# Machine-learning estimates for known or invented materials (not simulated directly)

ML-r2SCAN+rVV10 with HSE06 band edges run on P63/mmc Tm(10-10) on Pna21 BiInO3(110) (remark: this method failed a lab check; 4f levels left out) finished: electron barrier = 1.43 eV